Machine-learning estimates for materials that may not exist (not simulated directly)

Ta₂Rh₅Ir (Pbam)
functional: ML-r2SCAN
free-carrier plasma frequency: 4.9 eV